crystal & symmetry & theory & predicted bandgap [eV] \\
\hline
triclinic C$_{12}$H$_{11}$BrN$_{2}$O$_{2}$ & P$\bar{1}$ & ML-DFT-HSE06 & 3.44 \\
trigonal MgZn$_{2}$F$_{6}$ & P$\bar{3}$1m & ML-DFT-HSE06 & 7.14 \\
orthorhombic AsFeP$_{2}$ & Pmn2$_{1}$ & ML-DFT-HSE06 & 0.00 \\
SrY6Si2S14 & P3 & ML-DFT-HSE06 & 3.03 \\